Compound, Symmetry, System, Theory, Remark, Result
chalcopyrite BeGeN2, -, potassium interstitial, "an ML model of the study of a defect (r2SCAN, against HSE06's band edges)", further charges may be stable, defect formation energy at mid-gap under the most favorable growth conditions 8.67 eV
monoclinic Cu4AlNbO8, "P21/c, #14", "praseodymium on the copper site, growth conditions giving the lowest defect formation energy", ML-r2SCAN with HSE06 band edges, further charges may be stable, defect formation energy at mid-gap 2.28 eV
Mg13Se7S6, P63, "Mg on S's site, in the growth that favours it most", ML-r2SCAN with HSE06 band edges, further charges may be stable, defect formation energy at mid-gap 1.53 eV
orthorhombic CuScSe2, "Pnma, #62", "selenium monovacancy, growth conditions giving the lowest defect formation energy", ML-r2SCAN+rVV10 with HSE06 band edges, further charges may be stable, defect formation energy at mid-gap 2.90 eV
triclinic Na2Li2PbO4, "P-1, #2", "lithium monovacancy, growth conditions giving the lowest defect formation energy", ML-r2SCAN with HSE06 band edges, further charges may be stable, defect formation energy at mid-gap 1.51 eV
cubic Y3Ga5O12, "Ia-3d, #230", hydrogen interstitial, "an ML model of the study of a defect (r2SCAN, against HSE06's band edges)", further charges may be stable, defect formation energy at mid-gap under the most favorable growth conditions 0.61 eV
GaSb, F-43m, "W on Sb's site, in the growth that favours it most", ML-r2SCAN+rVV10 with HSE06 band edges, further charges may be stable, defect formation energy at mid-gap 2.95 eV
monoclinic LiAlZrSn2Ta2O13, "P21, #4", zinc interstitial, "an ML model of the study of a defect (r2SCAN, against HSE06's band edges)", further charges may be stable, defect formation energy at mid-gap under the most favorable growth conditions 0.09 eV
monoclinic Cu2ZnSiSeS3, "Cm, #8", "oxygen on the selenium site, growth conditions giving the lowest defect formation energy", ML-r2SCAN with HSE06 band edges, further charges may be stable, defect formation energy at mid-gap 1.56 eV
tetragonal ordered Cd0.2Zn0.8Te, "I-4, #82", "zinc-on-cadmium antisite defect, growth conditions giving the lowest defect formation energy", ML-r2SCAN with HSE06 band edges, further charges may be stable, defect formation energy at mid-gap -0.03 eV
BaSrOTe, P4/nmm, La on Sr's site, "an ML model of the study of a defect (r2SCAN, against HSE06's band edges, with one trapped carrier's self-interaction removed)", further charges may be stable, defect formation energy at mid-gap under the most favorable growth conditions -1.11 eV
CaAs2O6, P-31m, "Ge on As's site, in the growth that favours it most", ML-r2SCAN with HSE06 band edges, further charges may be stable, defect formation energy at mid-gap 0.80 eV